ML estimates for real and hypothetical materials.

amorphous Al2O3/crystalline TaAlN2 interface
functional: ML-r2SCAN
remark: a learned potential made the glass; this method failed a lab check
effective metal work function: 4.03 eV

Al2BaTe2Se6 (P-1)
functional: ML-r2SCAN+rVV10
rigidity modulus: 10.2 GPa